Rough figures, taken from calculations and perturbed at random

crystal & space group & system & theory & remark & result \\
\hline
monoclinic HfO2 & - & S-on-O substitution as a nearest neighbour of Mg on the Hf sublattice & approximate HSE06 & - & binding energy evaluated at mid-gap 0.96 eV \\
monoclinic ZrO2 & - & one Mg atom in place of a host Zr atom paired with substitutional Mg on the Zr site at nearest-neighbour distance & approximate HSE06 & - & transition level above valence band (-2/-4) 1.93 eV \\
diamond cubic Si & - & Bi_Si-V_Si pair & approximate HSE06 & at or just beyond a band edge in HSE06 & (+2/+1) level measured from the valence band maximum 0.22 eV \\
zinc-blende GaAs & - & nearest-neighbour pair of a vacant As site and Sn substituting for Ga & approximate HSE06 & Sn_Ga–v_As can rearrange into a lower defect; v_As can rearrange into a lower defect & binding energy for E_F pinned at mid-gap 0.67 eV \\
wurtzite AlN & - & S on N's site next to a vacancy of Al & approximate HSE06 & S_N–v_Al can rearrange into a lower defect; v_Al can rearrange into a lower defect & charge-neutral pair binding energy 5.25 eV \\
Hf0.5Zr0.5O2 in hafnia's polar orthorhombic form, with Hf and Zr in alternate (001) planes & - & C on O's site next to N on O's site & approximate HSE06 & the host may rearrange around C_O–N_O(+7); C_O–N_O(+7) may not be converged; C_O–N_O(+5) may not be converged; a level of C_O–N_O may be missing & transition level above valence band (+7/+5) 0.92 eV \\
wurtzite GaN & - & B on the Ga site paired with Fe replacing a Ga atom & approximate HSE06 & - & binding energy (positive if they attract) (B_Ga(0) + Fe_Ga(-1) → B_Ga–Fe_Ga(-1)) 0.47 eV \\
4H-SiC & - & substitutional Ge on the Si site next to a single C atom replacing Si & approximate HSE06 & - & binding energy (positive if they attract) (between neutral defects) 0.36 eV \\
quartz (SiO2) & P3221 & Ga substituting for Si immediately neighbouring one N atom in place of a host O atom & approximate HSE06 & - & charge-conserving binding energy for Ga_Si(0) + N_O(+1) → Ga_Si–N_O(+1) 2.38 eV \\
bixbyite In2O3 & - & O monovacancy paired with the C-on-O substitution at nearest-neighbour distance & approximate HSE06 & - & stabilization energy of the pair in C_O(+2) + v_O(+1) + 3 e⁻ → C_O–v_O(0) 1.79 eV \\
crystalline InGaZnO4, with Ga and Zn ordered in rows & - & Zn_Ga substitutional defect directly beside N occupying one O site & approximate HSE06 & - & transition level for -1/-2 relative to the VBM 2.98 eV \\
θ-Al2O3 & - & interstitially diffusing Ni in charge state 0 & approximate r2SCAN & - & migration energy (along [0 1 0]) 0.32 eV \\
β-Ga2O3 & - & V_Ga-V_O complex & approximate HSE06 & v_Ga–v_O can rearrange into a lower defect; the host may rearrange around v_Ga(-2); v_Ga can rearrange into a lower defect & complex binding energy with E_F at mid-gap 3.06 eV \\
BN & F-43m & substitutional C on the N site immediately neighbouring an extra H atom between lattice sites & approximate HSE06 & - & energy released by the reaction C_N(-1) + H_i(+1) → C_N–H_i(0) 2.65 eV \\
anatase TiO2 & - & interstitial Ag atom, q = +2, unpaired electrons: 1 & approximate HSE06 & - & migration enthalpy (in all three dimensions) 0.84 eV \\
rutile GeO2 & P42/mnm & aluminum on the germanium site next to a V_O vacancy & approximate HSE06 & - & binding energy with pair and constituents neutral 2.81 eV \\